Neural-network predictions for known or invented materials (not simulated directly).

ML-r2SCAN meta-GGA run on SrY4Ga3Cu6Pt2 (P-4m2), (101) surface finished: mean tensile surface stress (τ11 + τ22)/2 = 1.11 N/m